Machine-learning estimates, not calculations

compound; theory; remark; work of separation W_sep [J/m2]
hexagonal MoN (11-20) with an orthorhombic Ni2Ge (001) overlayer; ML-predicted r²SCAN+rVV10; -; 3.7
cubic ZrB12 (111) with a cubic MgAu (111) overlayer; ML-predicted r²SCAN+rVV10; -; 2.62
TiSi2-type RuAl2 (101) with a hexagonal YCu5 (10-10) overlayer; ML-predicted r²SCAN+rVV10; this method failed a lab check: work of separation; 2.89
cubic LaZn (100) with a cubic YH2 (110) overlayer; ML-predicted r²SCAN+rVV10; -; 1.56
cubic CoSi2 (111) with a CrB-type TaB (010) overlayer; ML-predicted r²SCAN+rVV10; -; 4.76
P-3m1 Co2AlSi2(0001) on Cmcm CaSO4(001); ML-predicted r²SCAN+rVV10; this method failed a lab check: work of separation; 0.33
monoclinic HfO2 (10-1) with a trigonal Se (10-10) overlayer; ML-predicted r²SCAN+rVV10; -; 0.5
Fm-3m Ac(100) on R-3 Ba2BiSbO6(01-12); ML-predicted r²SCAN+rVV10; this method failed a lab check: work of separation; 1.01
Rh(111) on B-ended W2B(001) (CuAl2 structure); ML-predicted r²SCAN+rVV10; this method has passed no lab check, and failed one on pairs that react; 4.95
P63mc MgTe(10-10) on Fm-3m SrO(100); ML-predicted r²SCAN+rVV10; -; 0.72
Fm-3m Al(111) on P-3m1 SiTe2(01-11); ML-predicted r²SCAN+rVV10; -; 0.99
tetragonal TeO2 (101) with a rhombohedral NiTiO3 (0001) overlayer; ML-predicted r²SCAN+rVV10; -; 1.34